## Ba2WRe2S12 in C2/c
ML-DFT-PBEsol results
Young's modulus: 29 GPa

## Ir4Co8Ga3Ge in R-3m
ML-DFT-r2SCAN results
Young's modulus: 235 GPa

## GaTb<sub>16</sub>P<sub>15</sub> in Im-3m, #229
ML-DFT-PBEsol results
Young's modulus: 140 GPa

## Al<sub>8</sub>ScCa<sub>3</sub> in P-4m2, #115
ML-DFT-r2SCAN results
Young's modulus: 110 GPa